Estimates, from a fitted model

For each compound: ML-estimated characteristic Debye temperature [K]; ML-estimated coefficient of thermal conductivity [W/(cm K)]; ML-estimated Hill shear modulus [GPa]; ML-estimated mean atomic volume [Å³ per atom]
Na$_{0.94}$K$_{0.06}$: 154, 0.84, 2.16, 42
Pr9Nb2Al6Ni6N11: 374, 0.100, 75, 15.0
ordered Hf$_{0.5}$Zr$_{0.5}$Rh: 222, 0.226, 35.3, 17.3
Li$_{2}$GaNi$_{3}$: 382, 0.58, 46.1, 12.0
cubic Ge$_{13}$Bi$_{4}$Rh$_{12}$ (I$\bar{4}$3m): 286, 0.062, 57, 17.3
OCu$_{2}$As$_{2}$: 232, 0.0355, 22.4, 16.2
AuBI: 138, 0.0381, 14.3, 25
YbSi3Pd: 339, 0.177, 49.5, 17.3
RbNa$_{3}$Al$_{4}$C$_{4}$O$_{16}$: 495, 0.0214, 31.0, 12.4
GdTi$_{13}$: 354, 0.114, 44.1, 18.4
Sc$_{6}$Ir$_{7}$In$_{16}$: 231, 0.090, 44.4, 19.6
rhombohedral ScIn$_{7}$Ir$_{3}$ (R$\bar{3}$c): 237, 0.100, 50, 20
orthorhombic Au$_{3.75}$Pt$_{1.25}$In$_{4}$Rh$_{2}$ (Pbam): 196, 0.163, 38.3, 17.7
Ni0.92Co0.08SbS: 312, 0.077, 51, 17.3
La2InFe2: 217, 0.0288, 25.1, 24
MgPdSi: 355, 0.279, 45.3, 15.8
tetragonal strontium orthogermanate (I4/mmm): 505, 0.0407, 73, 13.2
LaAl$_{0.3}$Ni$_{4.7}$: 370, 0.240, 59, 14.5
Ga5TeP: 258, 0.0269, 29.9, 23
Tb$_{6}$As$_{13}$Pb: 264, 0.0280, 41.4, 22
Ce$_{0.9}$Sm$_{0.1}$Ni$_{2}$: 241, 0.0383, 35.2, 15.9
Y3KGeS7: 305, 0.0121, 28.3, 22
Er$_{4}$CoAu: 188, 0.0099, 25.4, 24
YCu$_{2}$Al$_{2}$Se$_{2}$O$_{4}$: 361, 0.0266, 51, 13.7
Ti$_{3}$Al$_{0.8}$Ga$_{0.2}$: 474, 0.068, 56, 16.8
YNi$_{2}$Cd$_{2}$C: 302, 0.200, 49.2, 15.7
KVNiO$_{4}$: 403, 0.0316, 32.5, 14.2
Ca0.3Sr0.7Pd3P: 232, 0.157, 42.5, 17.5
SrCu2As1.8Sb0.2: 238, 0.126, 27.1, 19.3
LuSiRe$_{2}$C: 308, 0.144, 94, 14.8
CoClO: 292, 0.062, 24.0, 15.7
CaNi$_{2}$N$_{2}$: 467, 0.201, 77, 11.6